crystal & symmetry & method & reflectance at a wavelength of 450 nm [%] \\
\hline
rhombohedral Ba$_2$PtAl & No. 160 & ML-r²SCAN+rVV10 & 46.1 \\
orthorhombic NZn$_2$ & No. 74 & ML-r2SCAN & 27.6 \\
tetragonal EuGa$_2$Al$_2$ & No. 139 & ML-r2SCAN & 59.4 \\
orthorhombic AsNi$_2$Pd$_2$Se & No. 31 & ML-r²SCAN+rVV10 & 48.3 \\